Throughout this document, values are a machine-learned model's estimates of what the named functional would produce, not calculations or measurements. Some random noise has been added.

Q: What is the ML-HSE06 binding energy Eb (neutral defects, positive means attraction) for a defect pair of the oxygen interstitial and a substitutional sodium impurity at the germanium site in zinc-blende Si0.5Ge0.5 (ordered alloy structure)? A: 2.04 eV.
If ML-HSE06 is used for phosphorus incorporated on the silicon sublattice next to a tungsten interstitial in zinc-blende SiGe (alloy in an ordered configuration), the resulting binding energy for neutral pair from neutral constituents (energy cost of separating the pair) is 0.5 eV.
The short answer is that the ML-HSE06 binding energy Eb (positive means attraction) for neutral pair from neutral constituents for the Y–B complex (Y_{Ge}–B_{Ge}) in zinc-blende Si0.5Ge0.5 (ordered mixed crystal) is 0.90 eV.
The ML-HSE06 value of the E_bind (neutral pair from neutral constituents, positive if bound) for N in an interstitial position paired with Fe in an interstitial position (N_{i}–Fe_{i}) in diamond cubic Si is about 1.30 eV.
For a system consisting of the dopant-decorated vacancy TeSeV in elemental silicon-I, the ML-HSE06 overall cluster binding energy (all species neutral, positive when more stable than the fully separated parts) is about 5.8 eV.
ML-HSE06 | Be on Si's site next to W on Si's site in diamond cubic Si (Fd-3m) | binding energy (positive if they attract) (between neutral defects) | 0.47 eV
The ML-HSE06 number for the full dissociation energy (cost of separating the cluster into a vacancy and individual dopants, all neutral) of the dopant-decorated vacancy Si3SeV in germanium is about 1.9 eV.
According to ML-HSE06, the E$_{bind}$ for neutral pair from neutral constituents (energy cost of separating the pair) for the Nb–Ta complex (Nb$_{Si}$–Ta$_{Si}$) in diamond cubic Si (Fd$\bar{3}$m, no. 227) equals 2.71 eV.
For Cr on the Si site neighboring Zn on the Si site in zinc-blende SiGe (an ordered alloy), the pair binding energy for neutral pair from neutral constituents (energy cost of separating the pair) expected from ML-HSE06 is 0.3 eV.
For interstitial zinc neighboring interstitial sodium in germanium, the complex binding energy (neutral pair from neutral constituents, energy cost of separating the pair) at the ML-HSE06 level of theory is about 1.0 eV.
Note on a monovacancy with two Sn and one Al substituted in its first shell in silicon (remark: all defects neutral): total cluster binding energy with ML-HSE06 is 3.1 eV.
We report the ML-HSE06 total complex binding energy (summed formation energies of the neutral constituents minus that of the neutral cluster) for a vacancy decorated with three C and one Te on adjacent substitutional sites in Si as 4.56 eV.
